formula; theory; remark; result
β-Al0.5In0.25Ga1.25O3/β-Al0.75Ga1.25O3 on β-AlIn0.25Ga0.75O3(010); an ML model of a dielectric-dependent hybrid+SOC; this method failed a lab check; ΔEv (β-Al0.5In0.25Ga1.25O3 relative to β-Al0.75Ga1.25O3) 0.1 eV
Na0.5Ag0.5TaO3/SrZr0.5Sn0.5O3 on SrTiO3(001); an ML model of a dielectric-dependent hybrid+SOC; this method failed a lab check; ΔEv (Na0.5Ag0.5TaO3 relative to SrZr0.5Sn0.5O3) 1.2 eV
Ca0.5Ba0.5HfO3/Y0.5La0.5ScO3, coherently strained to (001)-oriented PbTiO3; an ML model of a dielectric-dependent hybrid+SOC; this method failed a lab check; ΔEv (Ba0.5Ca0.5HfO3 relative to La0.5Y0.5ScO3) -0.6 eV
LaScO3/K0.5Ag0.5TaO3 on La0.5Y0.5Al0.5Lu0.5O3(001); an ML model of a dielectric-dependent hybrid+SOC; this method failed a lab check; ΔEv (LaScO3 relative to K0.5Ag0.5TaO3) -0.2 eV